| Compound | Symmetry | System | Theory | Ionization potential [eV] |
|---|---|---|---|---|
| MgScGaTiO6 | #4 | (1 0 2) surface | ML-DFT (r2SCAN) | 6.76 |
| CsK2YTa2O8 | #11 | (1 0 -2) surface | ML-DFT (r2SCAN) | 4.97 |
| Sr5Sb2O2 | #46 | (1 0 0) surface | ML-DFT (r2SCAN) | 2.22 |
| K3Re2OBr10 | I422 | (112) surface | ML-r2SCAN+D4 | 5.89 |
| KSnON | #26 | (0 1 0) surface | ML-DFT (r2SCAN) | 2.98 |
| indium aluminum antimonide (InAl4Sb5) | #36 | (5 1 0) surface | ML-DFT (r2SCAN) | 5.06 |
| BiAsS3 | #14 | (0 1 0) surface | ML-r2SCAN+rVV10 | 5.85 |
| cesium sodium arsenide (CsNa2As) | #141 | (0 0 1) surface | ML-DFT (r2SCAN) | 1.75 |
| Mg4As2O9 | #165 | (0001) surface | ML-DFT (r2SCAN) | 5.61 |
| RbLi2BO3 | #62 | (0 1 1) surface | ML-r2SCAN+rVV10 | 3.77 |
| calcium protactinium nitride (Ca2PaN3) | #12 | (1 0 -1) surface | ML-DFT (r2SCAN) | 3.27 |
| GeLiSe2 | #164 | (0001) surface | ML-r2SCAN+rVV10 | 4.93 |